Neural-network predictions for materials that may not exist (not calculations):

tetragonal CdZnTe2(100) [zincblende (110)]/chalcopyrite MgGeAs2(100) heterojunction | ML-r2SCAN+rVV10 with HSE06 band edges | valence-band offset (CdZnTe2 minus MgGeAs2): -0.07 eV
interface of KNbO3 with Sr0.5Pb0.5TiO3, pseudomorphic on SrSn0.5Ti0.5O3(001) | an ML model of a dielectric-dependent hybrid + SOC (remark: this method failed a lab check) | valence-band offset (KNbO3 minus Sr0.5Pb0.5TiO3): -0.88 eV
Ru2B3 on AlP(001) | ML-DFT (r2SCAN) | specific interface energy γi: 1.33 J/m2
amorphous SiO2/HfO2 with a mixed-oxide dipole layer (75% Ag, 25% V) | ML-DFT (r2SCAN) (remark: a learned potential made the glass; this method failed a lab check; the HfO2 is largely crystalline) | change in threshold voltage: -0.843 V
Rh [I4_1/amd], isolated Ga solute atom | ML-DFT (r2SCAN) | impurity solution energy relative to its pure element: -1.15 eV
amorphous zirconium titanium lanthanum oxide (Zr0.52Ti0.38La0.1O1.95) | ML-DFT (r2SCAN) (remark: a learned potential made the glass) | static relative permittivity εr: 25.6
BaPd2As2 (111) [Pnma] | ML-DFT (r2SCAN) | r²SCAN adsorption energy of O: -0.02 eV
two-layer CrSeS4 slab | ML-r2SCAN+rVV10 (remark: this method failed a lab check) | ideal work of separation: 0.312 J/m2
a-(Al0.95Y0.05)2O3 | ML-r2SCAN+rVV10 (remark: a learned potential made the glass) | Young modulus: 157 GPa
interface of InAs0.9375Sb0.0625 with Cd0.125Mg0.875S0.25Te0.75, pseudomorphic on GaSb(110) | ML-HSE06 + SOC (remark: this method failed a lab check) | conduction-band offset (Cd0.125Mg0.875S0.25Te0.75 minus InAs0.9375Sb0.0625): 1.51 eV
Cs4CaF6 (01-15) [R-3c], from the bulk band edges | ML-hybrid DFT (HSE06) | valence band maximum below the vacuum level: 7.18 eV
CoPt deposited on 4H-SiC(000-1) | ML-DFT (r2SCAN) | specific interface energy γi: 0.74 J/m2
Ir [Fm-3m], isolated Sn solute atom | ML-DFT (r2SCAN) | impurity solution energy relative to its pure element: 0.57 eV
interface of LaGaO3 with Sr0.5Ca0.5TiO3, pseudomorphic on SrTiO3(001) | an ML model of a dielectric-dependent hybrid + SOC (remark: this method failed a lab check) | conduction-band offset (Sr0.5Ca0.5TiO3 minus LaGaO3): -1.91 eV
cubic TiN(100)/half-Heusler LiZnP(110) Schottky contact, fit 2 | ML-r2SCAN+rVV10 with HSE06 band edges (remark: this method failed a lab check) | n-type barrier height: 0.81 eV
La(CO3)F [P-62c] | ML-DFT (r2SCAN) | hole eff. mass: 2.84 m_0